LaCu2 on Si(001), with P segregation
functional: ML-r2SCAN with HSE06 band edges
remark: this method failed a lab check
n-type Schottky barrier: 0.2 eV